1. amorphous Ge10As41Te27S22: ML-HSE06 (remark: a learned potential made the glass) estimated bandgap without tail states 1.74 eV
2. GaRu2Sb [Fm-3m], (100) surface: an ML model of the study of adsorption in HSE06+D4 (starting from r2SCAN's structures) adsorption energy ΔE_H calculated with HSE06+D4 -0.46 eV
3. trigonal TiSe2(0001)/α-ZnAl2S4(110) stack: ML-r2SCAN+rVV10 with HSE06 band edges (remark: this method failed a lab check) φ_Bn 1.72 eV
4. BaNb2O6 [Pbcn], (111) surface: ML-r2SCAN+U E_surf 0.79 J m-2